amorphous Te81Se19 (at.%)
functional: ML-r2SCAN+D3
remark: a learned potential made the glass
energy of formation: 0.1 eV per atom

amorphous TeO2–Al2O3 (93.6 mol% TeO2, 6.4 mol% Al2O3)
functional: ML-DFT-r2SCAN
remark: a learned potential made the glass
energy of formation: -1.6 eV per atom